Machine-learning estimates, not calculations

## wurtzite GaN [P63mc], interstitial Cr next to interstitial vanadium (V, which isn't a vacancy)
ML-HSE06 results
binding energy (positive if they attract) (Cr_i(+1) + vanadium_i(+2) → Cr_i–vanadium_i(+3)): -0.07 eV

## monoclinic ZrO2, Zn interstitial, q = +2
ML-r2SCAN results
migration energy: 2.22 eV

## Hf0.5Zr0.5O2 in hafnia's polar orthorhombic form, with Hf and Zr in alternate (001) planes, one Li atom in place of a host Zr atom directly beside Al on the Hf sublattice
ML-estimated HSE06 results
neutral-state association energy: 1.33 eV

## β-Ga2O3, complex of substitutional Ta on the Ga site and the O vacancy at nearest-neighbour separation
estimated HSE06 results
remark: shallow levels aren't counted
ε(+1/0) above the valence band maximum: 3.66 eV

## α-Al2O3, complex of Fe at an Al site and Ga in place of one Al atom
ML-estimated HSE06 results
remark: shallow levels aren't counted
position of the 0/-1 level above the VBM: 4.24 eV

## silicon, Li_i defect adjacent to the Ni interstitial
surrogate HSE06 results
binding energy with pair and constituents neutral: 0.08 eV

## MgO [Fm-3m], P(i) carrying total charge +1, rock-salt
surrogate r2SCAN results
migration energy: 1.24 eV

## molybdenite (MoS2) [P63/mmc], Si substituting for S directly beside N on the S sublattice
ML-predicted HSE06 results
binding energy (positive if they attract) (N_S(0) + Si_S(0) → N_S–Si_S(0)): 0.77 eV

## bulk 2H-WS2, complex of yttrium in place of one tungsten atom and the tungsten vacancy
ML-estimated HSE06 results
remark: shallow levels aren't counted
E(-2/-3) − E_VBM: 1.15 eV

## C [Fd-3m], diffusing O interstitials in charge state +2, diamond-cubic
surrogate r2SCAN results
migration barrier: 3.98 eV

## beta-Si3N4 [P63/m], nearest-neighbor pair of Sc on the Si site and a Ge atom occupying a Si site
ML-estimated HSE06 results
complex binding energy, Ge_Si(0) + Sc_Si(-1) → Ge_Si–Sc_Si(-1): -0.06 eV

## Ge [Fd-3m], Cr migration by the interstitial mechanism, diamond-cubic, charge +2
surrogate HSE06 results
migration barrier: 0.56 eV

## w-AlN, Ba on Al's site next to Zn on Al's site
estimated HSE06 results
remark: shallow levels aren't counted
transition level above valence band (+2/+1): 0.03 eV

## bixbyite In2O3, complex of substitutional Be on the In site and substitutional Hf on the In site at nearest-neighbour separation
ML-predicted HSE06 results
binding energy (positive if they attract) (Be_In(-1) + Hf_In(+1) → Be_In–Hf_In(0)): 0.52 eV

## α-quartz SiO2, nearest-neighbor pair of an O vacancy and a Na_Si substitution
surrogate HSE06 results
remark: shallow levels aren't counted
ε(-1/-2) − E_V: 5.07 eV

## CuAu-I ordered InGaAs2 [P-4m2], nearest-neighbor pair of substitutional nitrogen on the arsenic sublattice and a lanthanum atom occupying an indium site, an ordered alloy
ML-predicted HSE06 results
complex binding energy with E_F at mid-gap: 0.56 eV

## sphalerite ZnSe, extra, interstitial C atom next to interstitial N
ML-HSE06 results
binding energy (positive if they attract) (between neutral defects): 1.81 eV

## SiC, substitutional Bi on the Si sublattice diffusing with a Si vacancy in charge state -1, 4H
ML-HSE06 results
migration barrier: 4.66 eV

## Y2O3 [Ia-3], Co migration by the interstitial mechanism, bixbyite, charge -1
ML-HSE06 results
migration energy: 1.26 eV

## monoclinic HfO2, N atom at an interstitial site beside substitutional Te on the O sublattice
ML-HSE06 results
binding energy of the complex formed via Te_O(+2) + N_i(+2) → Te_O–N_i(+4): 0.03 eV

## tetragonal GeO2, substitutional S on the O site and one N atom in an interstitial position side by side
surrogate HSE06 results
remark: shallow levels aren't counted
0/-1 level relative to the VBM: 2.56 eV

## rutile SnO2 [P42/mnm], one C atom in place of a host O atom and one N atom in an interstitial position on neighbouring sites
ML-estimated HSE06 results
complex binding energy, C_O(+2) + N_i(+1) → C_O–N_i(+3): 2.55 eV

## CdTe [F-43m], vacancy-mediated scandium diffusion, zinc-blende, on Cd's site, paired with a vacancy of Cd, charge -1
estimated HSE06 results
rate-limiting migration barrier: 1.5 eV

## GaSb (gallium antimonide), Ta-for-Ga substitution complexed with interstitial vanadium
ML-predicted HSE results
complex binding energy for (Ta_{Ga}-vanadiumᵢ)• from Ta_{Ga}× + vanadiumᵢ• (energy released on pairing): 0.31 eV